Learned estimates of DFT results for materials that may not exist.

Al alloyed with Ba (T = 750 K) by ML-r²SCAN => free energy of segregation to grain boundaries -2.21 eV
Al alloyed with Pd (T = 500 K) by ML-r²SCAN => free energy of segregation to grain boundaries -0.38 eV
Ag alloyed with Hf (T = 650 K) by ML-r²SCAN => free energy of segregation to grain boundaries -0.09 eV
Al alloyed with B (T = 800 K) by ML-r²SCAN => free energy of segregation to grain boundaries -0.77 eV
Cu alloyed with Tl (T = 400 K) by ML-r²SCAN => free energy of segregation to grain boundaries -0.77 eV
Pt alloyed with Pb (T = 550 K) by ML-r²SCAN => free energy of segregation to grain boundaries -0.59 eV
Mo in Rh at 450 K by ML-r²SCAN => free energy of segregation to grain boundaries -0.17 eV
Co alloyed with Rh (T = 750 K) by ML-r²SCAN => free energy of segregation to grain boundaries -0.22 eV
Cu alloyed with Li (T = 600 K) by ML-r²SCAN => free energy of segregation to grain boundaries -0.24 eV
I in Mo at 700 K by ML-r²SCAN => free energy of segregation to grain boundaries -1.72 eV
W alloyed with O (T = 400 K) by ML-r²SCAN => free energy of segregation to grain boundaries -3.13 eV
Pt alloyed with Ga (T = 550 K) by ML-r²SCAN => free energy of segregation to grain boundaries -0.11 eV
Ir alloyed with F (T = 700 K) by ML-r²SCAN => free energy of segregation to grain boundaries -1.51 eV
Cd in Co at 650 K by ML-r²SCAN => free energy of segregation to grain boundaries -0.67 eV
Cu alloyed with Tl (T = 900 K) by ML-r²SCAN => free energy of segregation to grain boundaries -0.72 eV
Cu alloyed with Hf (T = 750 K) by ML-r²SCAN => free energy of segregation to grain boundaries -0.83 eV
Ba in Ag at 450 K by ML-r²SCAN => free energy of segregation to grain boundaries -1.43 eV
P solute in hcp Co at 500 K by ML-r²SCAN => free energy of segregation to grain boundaries -0.82 eV
Co alloyed with Hg (T = 850 K) by ML-r²SCAN => free energy of segregation to grain boundaries -0.69 eV
Ni alloyed with Sc (T = 400 K) by ML-r²SCAN => free energy of segregation to grain boundaries -1.00 eV
Ba in Pt at 450 K by ML-r²SCAN => free energy of segregation to grain boundaries -2.00 eV
Hf in Au at 750 K by ML-r²SCAN => free energy of segregation to grain boundaries -0.16 eV
Ir alloyed with In (T = 750 K) by ML-r²SCAN => free energy of segregation to grain boundaries -0.78 eV
Sr solute in hcp Co at 600 K by ML-r²SCAN => free energy of segregation to grain boundaries -1.86 eV
Au alloyed with Cu (T = 550 K) by ML-r²SCAN => free energy of segregation to grain boundaries -0.15 eV
Ta alloyed with Zr (T = 600 K) by ML-r²SCAN => free energy of segregation to grain boundaries -0.53 eV
Ga in Cu at 700 K by ML-r²SCAN => free energy of segregation to grain boundaries -0.22 eV
Al alloyed with B (T = 750 K) by ML-r²SCAN => free energy of segregation to grain boundaries -0.77 eV
Pd alloyed with N (T = 600 K) by ML-r²SCAN => free energy of segregation to grain boundaries -0.36 eV
Cu alloyed with Rh (T = 850 K) by ML-r²SCAN => free energy of segregation to grain boundaries -0.13 eV
Sn solute in hcp Co at 650 K by ML-r²SCAN => free energy of segregation to grain boundaries -0.56 eV
Ru alloyed with C (T = 450 K) by ML-r²SCAN => free energy of segregation to grain boundaries -1.09 eV